formula; symmetry; theory; modulus of rigidity [GPa]
monoclinic CaLa3Y2Ag2; Pm; ML-r2SCAN; 16